Estimates, from a fitted model

Each compound, then its ML-estimated bulk modulus [GPa]
Ti2.9Al1.1C1.8Ni0.1 = 160
ScSnN (space group F-43m) = 97
PtMn7 = 114
Rb3Tm2Se4 = 30.5
K3S12Rh2Au9 = 28.8
gold(I) oxide (Au2O) = 79
Al0.73In0.27As = 71
Fe2Cl0.18O2.82 (space group R-3c) = 185
Ba0.1Sr3.9P2.6 = 41.9
Ba3W0.6Mo0.4NbO8.5 = 81
SrTi(SiO3)3 = 119
MgN3 = 42.4
MoS4Sn = 42.3
Li2Sr2GaP3O12 = 75
Al10Fe2Sc = 116
strontium bromate (Sr(BrO3)2) = 31.9
ErTlO2 = 91
K3Sb0.9Sc0.1Se3 = 15.9
Zr2InSi = 107
Co3Ga = 175
Zr3CuO = 147
Bi2BrI0.99Sc0.01 = 19.8
BaEu2Se3 = 45.6
YC4P12 = 41.5
Ir0.65Os0.35 = 377
Cr2Sb (space group Imm2) = 94
SmMn2 (space group Fd-3m) = 68
Ho2Mn2Cl0.42O6.58 = 178
HoSe0.01S0.99 = 99
Gd0.2Pr0.8C0.94 = 88
DyVS4 = 60
Ti0.74V0.26 = 107